{"formula": "AcGaO₃", "sg": "R3c, No. 161", "xc": "ML-HSE06", "birefringence": 0.025}
{"formula": "AlIn₃Ga₄P₂S₁₄", "sg": "P1, No. 1", "xc": "ML-HSE06", "birefringence": 0.072}
{"formula": "Li₆CrCl₈", "sg": "P2₁/m, No. 11", "xc": "ML-HSE06", "birefringence": 0.024}
{"formula": "Pb2V3O9", "sg": "Cc", "xc": "ML-HSE06, on the structure from r2SCAN, of the electrons alone, at long wavelengths", "birefringence": 0.079}
{"formula": "BaAl₂(PO₄)₂F₂", "sg": "P2₁2₁2₁, No. 19", "xc": "ML-r²SCAN", "birefringence": 0.018}
{"formula": "AgSi2BO6", "sg": "C2/c", "xc": "ML-r2SCAN, of the electrons alone, at long wavelengths", "birefringence": 0.037}
{"formula": "AgPSe₂", "sg": "P2₁2₁2₁, No. 19", "xc": "ML-r2SCAN and r2SCAN+rVV10", "birefringence": 0.402}
{"formula": "Na₁₄Zn₂O₉", "sg": "P3̄, No. 147", "xc": "ML-r2SCAN+U and HSE06", "birefringence": 0.000}
{"formula": "Ca₃OS₂", "sg": "P3̄m1, No. 164", "xc": "ML-HSE06", "birefringence": 0.005}
{"formula": "BaSr₇U₄P₈O₄₀", "sg": "C2/m, No. 12", "xc": "ML-HSE06", "birefringence": 0.063}
{"formula": "K₄Mg₃NiO₁₀", "sg": "I4₁/amd, No. 141", "xc": "ML-HSE06", "birefringence": 0.091}
{"formula": "Al₂Co₃Cu₅Ge₂P₆Se₂₆", "sg": "C2, No. 5", "xc": "ML-r2SCAN+rVV10 and PBEsol+U", "birefringence": 0.181}